Interstitial Zn in V2O5 (Cc) was studied in ML-HSE06 (remark: further charges may be stable), where its transition level above valence band (+1/0) equals 2.81 eV.